Estimates for ideal, clean interfaces

formula	method	remark	result
film of MgSe2(100) [Pa-3] on CoF2(100) [P42/mnm]	surrogate r²SCAN+rVV10	-	work of separation (WoS) 1 J/m^2
Cmcm ZrGe2(010) on Pnma Co2Si(001)	surrogate r²SCAN+rVV10	-	work of separation (WoS) 3.8 J/m^2
film of KSmS2(0001) [R-3m] on RbDyO2(0001) [R-3m]	surrogate r²SCAN+rVV10	-	work of separation (WoS) 0.5 J/m^2
film of Ni3P(110) [I-4] on Cs2S3(110) [Cmc21]	surrogate r²SCAN+rVV10	this method failed a lab check: work of separation	work of separation (WoS) 0.7 J/m^2
Al3Sc(111) on Si-ended Mo3Si(110) (A15 structure)	surrogate r²SCAN+rVV10	this method has passed no lab check, and failed one on pairs that react	interfacial cleavage energy 2.7 J/m^2
film of Cu3NbSe4(110) [P-43m] on ZnSe(110) [F-43m]	surrogate r²SCAN+rVV10	-	work of separation (WoS) 0.7 J/m^2
film of PtSn(10-10) [P63/mmc] on Sb2Te2Se(0001) [R-3m]	surrogate r²SCAN+rVV10	this method failed a lab check: work of separation	work of separation (WoS) 0.4 J/m^2
film of Bi2Te3(0001) [R-3m] on Au2O3(100) [Fdd2]	surrogate r²SCAN+rVV10	-	work of separation (WoS) 0.7 J/m^2
P-31c Ti6O(10-10) on P63/mmc Ru(10-11)	surrogate r²SCAN+rVV10	-	work of separation (WoS) 5.4 J/m^2
P21/m Ta2Se3(10-1) on P-62m NaO(10-10)	surrogate r²SCAN+rVV10	this method failed a lab check: work of separation	work of separation (WoS) 0.8 J/m^2
film of Gd2BiO2(001) [I4/mmm] on ZnAs2(100) [P21/c]	surrogate r²SCAN+rVV10	this method failed a lab check: work of separation	work of separation (WoS) 1.4 J/m^2
film of ZnF2(100) [P42/mnm] on InPS4(100) [I-4]	surrogate r²SCAN+rVV10	-	work of separation (WoS) 0.5 J/m^2
film of BaMoO3(100) [Pm-3m] on TiSb2(110) [I4/mcm]	surrogate r²SCAN+rVV10	-	work of separation (WoS) 1.9 J/m^2
film of RhTe(10-10) [P63/mmc] on CaSnO3(100) [Pnma]	surrogate r²SCAN+rVV10	this method failed a lab check: work of separation	work of separation (WoS) 0.6 J/m^2
Fm-3m TaC(100) on P4/mmm TiAlN2(110) [rock salt (100)]	surrogate r²SCAN+rVV10	-	work of separation (WoS) 1.3 J/m^2
film of Ni3B(011) [Pnma] on Mo2GaC(0001) [P63/mmc]	surrogate r²SCAN+rVV10	-	work of separation (WoS) 5.1 J/m^2
film of ErSb(100) [Fm-3m] on BeO(10-10) [P63mc]	surrogate r²SCAN+rVV10	this method failed a lab check: work of separation	work of separation (WoS) 0.9 J/m^2
film of ScAl3(100) [Pm-3m] on SmSI(0001) [R-3m]	surrogate r²SCAN+rVV10	this method failed a lab check: work of separation	work of separation (WoS) 0.4 J/m^2
Fm-3m Pb(111) on P2/c GdTaO4(010)	surrogate r²SCAN+rVV10	this method failed a lab check: work of separation	work of separation (WoS) 0.4 J/m^2
Pnma NiSi(001) on P63/mmc Hf2S(10-12)	surrogate r²SCAN+rVV10	-	work of separation (WoS) 3.5 J/m^2
film of Nb3Te(110) [Pm-3n] on MgO(100) [Fm-3m]	surrogate r²SCAN+rVV10	this method failed a lab check: work of separation	work of separation (WoS) 1.4 J/m^2
film of YOF(0001) [R-3m] on GeSe(100) [Pnma]	surrogate r²SCAN+rVV10	-	work of separation (WoS) 0.3 J/m^2
film of VNi3(001) [I4/mmm] on ScGe2(010) [Cmcm]	surrogate r²SCAN+rVV10	-	work of separation (WoS) 4.1 J/m^2
film of Sr2Ta2O7(010) [Cmcm] on Bi2O2Se(103) [I4/mmm]	surrogate r²SCAN+rVV10	-	work of separation (WoS) 0.6 J/m^2
film of BaS(100) [Fm-3m] on MgSe(100) [Fm-3m]	surrogate r²SCAN+rVV10	-	work of separation (WoS) 0.5 J/m^2
film of B13C2(0001) [R-3m] on ZnSnF6(01-12) [R-3]	surrogate r²SCAN+rVV10	this method failed a lab check: work of separation	work of separation (WoS) 1.1 J/m^2
film of Ru7B3(10-10) [P63mc] on SiTe2(10-10) [P-3m1]	surrogate r²SCAN+rVV10	-	work of separation (WoS) 2.7 J/m^2
film of In(001) [I4/mmm] on MgSe(100) [Fm-3m]	surrogate r²SCAN+rVV10	this method failed a lab check: work of separation	work of separation (WoS) 0.4 J/m^2
film of TiNiSn(110) [F-43m] on Sc4C3(110) [I-43d]	surrogate r²SCAN+rVV10	-	work of separation (WoS) 2.7 J/m^2
CuAu(101) on MgTiO3(0001)	surrogate r²SCAN+rVV10	this method failed a lab check: a work of adhesion's change between two substrates	interfacial cleavage energy 0.8 J/m^2
Na(110) on RuB2(210)	surrogate r²SCAN+rVV10	this method has passed no lab check, and failed one on pairs that react	interfacial cleavage energy 1.8 J/m^2
film of TiSi2(010) [Fddd] on Ta2AlC(0001) [P63/mmc]	surrogate r²SCAN+rVV10	-	work of separation (WoS) 4.4 J/m^2